Zr12In3Ba (space group Pmmm) / ML-r2SCAN meta-GGA / plasma energy 2.64 eV
Mn3PdP2 (space group Pmc21) / ML-r2SCAN meta-GGA / plasma energy 1.46 eV
Pd4PtNi5 (space group P4/mmm) / ML-r2SCAN meta-GGA / plasma energy 6.28 eV
Pd3BiSb (space group P-1) / ML-r2SCAN meta-GGA / plasma energy 4.06 eV
Y3Pt2Sn3 (space group P-62m) / ML-r2SCAN meta-GGA / plasma energy 4.14 eV
Zn7Al5 (space group C2/m) / ML-r2SCAN meta-GGA / plasma energy 9.12 eV
Sc2NbSiPd9Pt4 (space group P4mm) / ML-r2SCAN meta-GGA / intraband plasma energy at the r2SCAN level 3.46 eV
W4In17 (space group C2/c) / ML-r2SCAN meta-GGA / plasma energy 2.28 eV